## CaAlF5 (Cmm2)
ML-r²SCAN results
mean lattice thermal conductivity with one isotope of each element at 300 K by the Boltzmann equation in r2SCAN: 2.9 W/(m K)